Calculated results with some random noise added

compound & space group & system & method & remark & result \\
\hline
HfO2 & Pca21 & vacant hafnium site & approximate HSE06 & v_Hf(0) can rearrange into a lower defect; the host may rearrange around v_Hf(0); the host may rearrange around v_Hf(-1); v_Hf can rearrange into a lower defect & transition level above valence band (0/-1) 1.44 eV \\
wurtzite GaN & - & Ca substituting for Ga in the first coordination shell of the Zn-on-Ga substitution & approximate HSE06 & - & location of ε(-1/-2) above the valence band edge 1.17 eV \\
wurtzite AlN & - & N monovacancy and the Hf-on-Al substitution side by side & approximate HSE06 & - & transition level above valence band (0/-1) 4.01 eV \\
zinc-blende GaAs & F-43m & B in place of one Ga atom next to an As vacancy & approximate HSE06 & the host may rearrange around B_Ga–v_As(-1); B_Ga–v_As can rearrange into a lower defect & energy of the +1/-1 transition above the valence band top 0.86 eV \\
Hf0.5Zr0.5O2 in hafnia's polar orthorhombic form, with Hf and Zr in alternate (001) planes & - & Ga in place of one Hf atom & approximate HSE06 & some electrons of Ga_Hf(-3) may be the host's own; the host may rearrange around Ga_Hf(-3) & -1/-3 thermodynamic level (from VBM) 5.66 eV \\
zinc-blende BAs & - & As_B-H_i complex & approximate HSE06 & - & ε(+1/0) referenced to the valence band edge 1.32 eV \\
baddeleyite (ZrO2) & - & Ca at a Zr site beside C in place of one O atom & approximate HSE06 & - & ε(-2/-4) above the valence band maximum 4.29 eV \\
SiGe, ordered as zinc blende (the real alloy is random) & - & vacancy of Si next to a vacancy of Si & approximate HSE06 & v_Si–v_Si(0) can rearrange into a lower defect; v_Si–v_Si(-2) can rearrange into a lower defect; v_Si–v_Si can rearrange into a lower defect & location of ε(0/-2) above the valence band edge 0.55 eV \\
diamond cubic Si & Fd-3m & Si interstitial in the first coordination shell of substitutional B on the Si site & approximate HSE06 & - & location of ε(+1/-1) above the valence band edge 0.93 eV \\
α-quartz GeO2 & P3121 & Hf on the Ge site next to P at a Ge site & approximate HSE06 & the host may rearrange around Hf_Ge–P_Ge(-1) & location of ε(+1/-1) above the valence band edge 4.27 eV \\
alpha-quartz SiO2 & - & Al on Si's site next to B on Si's site & approximate HSE06 & - & transition level above valence band (-1/-2) 3.56 eV \\
cubic Y2O3 & - & F substituting for O immediately neighbouring the O monovacancy & approximate HSE06 & - & transition level for +3/+2 relative to the VBM 2.58 eV \\